Properties predicted by machine learning for real and hypothetical materials (not simulated directly).

Formula, Space group, System, Theory, Surface energy [J/m2]
BaMn2O4, Pbcm, (011)-oriented surface, ML-r2SCAN+rVV10, 1.01
Ca2IrIn8, P4/mmm, (001)-oriented surface, ML-r2SCAN, 0.73
Nb7V3Si24W6, C2, (101)-oriented surface, ML-r2SCAN, 2.10
La4Ir3O12, R32, (11-20)-oriented surface, ML-r2SCAN, 1.18